Machine-learning estimates for materials that may not exist (not simulated directly).

ML-r²SCAN run on La2Se2S [Ccce] finished: energy of formation = -2.37 eV/atom